Estimates for ideal, clean interfaces

Crystal, Method, Remark, Work of separation [J/m²]
Pnnm In4Se3(010) on Pnma LaYO3(001), ML-r²SCAN+rVV10, -, 0.59
TiC(100)/Sn(100) interface, ML-r²SCAN+rVV10, -, 1.54
I4/mmm TiAl3(101) on Pm-3m YZn(110), ML-r²SCAN+rVV10, -, 2.81
TiSi2(010) [Fddd]/Pt(111) interface, ML-r²SCAN+rVV10, -, 4.95
YGa2(10-11)/Mg3NF3(100) interface, ML-r²SCAN+rVV10, this method failed a lab check: work of separation, 0.76
Sn(100)/CoAl(100) interface, ML-r²SCAN+rVV10, -, 4.12
CoB(110)/PtGeSe(010) interface, ML-r²SCAN+rVV10, this method failed a lab check: work of separation, 1.99
LaBi(100)/Bi4Si3O12(100) interface, ML-r²SCAN+rVV10, this method failed a lab check: work of separation, 1.57
Pm-3m BaMoO3(110) on I4/mmm Tb2O2Te(103), ML-r²SCAN+rVV10, this method failed a lab check: work of separation, 1.29
TiAl(101)/ZrSi(111) (FeB structure) interface, ML-r²SCAN+rVV10, "this method has passed no lab check, and failed one on pairs that react", 2.78
YZn(111)/ZrSi2(021) interface, ML-r²SCAN+rVV10, -, 2.68
Ir3Ge7(100)/MnO2(100) interface, ML-r²SCAN+rVV10, this method failed a lab check: work of separation, 1.59
Re(0001)/LiF(001) (rock salt structure) interface, ML-r²SCAN+rVV10, this method failed a lab check: a work of adhesion's change between two substrates, 0.37
NaMgF3(010)/GaP(100) interface, ML-r²SCAN+rVV10, -, 0.81
Pnnm Bi2O2S(110) on P21/c SrNb2O6(011), ML-r²SCAN+rVV10, -, 0.76
CuTe(001)/Ti8Se3(001) interface, ML-r²SCAN+rVV10, -, 1.55